SiGe (001) covered by NbRh
functional: ML-r2SCAN meta-GGA
interface energy: -0.1 J/m²

Ba on GaP(001)
functional: ML-r2SCAN meta-GGA
interface energy: -1.7 J/m²

InAlP₂ (001) covered by AuIn₂
functional: ML-r2SCAN meta-GGA
interface energy: 0.8 J/m²

BeTe (001) covered by ZrSi
functional: ML-r2SCAN meta-GGA
interface energy: 0.9 J/m²

c-BN (001) covered by Pd₃Pb
functional: ML-r2SCAN meta-GGA
interface energy: 4.9 J/m²

Zr3Au on AlN(000-1)
functional: ML-r2SCAN meta-GGA
interface energy: 1.5 J/m²

Si (001) covered by Sc₃CoC₄, with Ag segregated at the interface
functional: ML-r2SCAN meta-GGA
interface energy: 0.5 J/m²

BAs (001) covered by Nb₃Ga₂
functional: ML-r2SCAN meta-GGA
interface energy: 1.2 J/m²

Si (111) covered by V₂Ga₅
functional: ML-r2SCAN meta-GGA
interface energy: 1.1 J/m²

Ge (001) covered by LaSn₃
functional: ML-r2SCAN meta-GGA
interface energy: 0.3 J/m²

Mo3Ge on InGaAs2(110)
functional: ML-r2SCAN meta-GGA
interface energy: 1.4 J/m²

Fe3Si on O-terminated diamond(110)
functional: ML-r2SCAN meta-GGA
interface energy: 0.1 J/m²

VPt2 on CdSe(0001)
functional: ML-r2SCAN meta-GGA
interface energy: 1.2 J/m²

InAlAs₂ (110) covered by Rh₂Sb
functional: ML-r2SCAN meta-GGA
interface energy: 0.4 J/m²

AlP (110) covered by LaZn
functional: ML-r2SCAN meta-GGA
interface energy: -1.0 J/m²

N-terminated diamond (111) covered by IrGe
functional: ML-r2SCAN meta-GGA
interface energy: 4.8 J/m²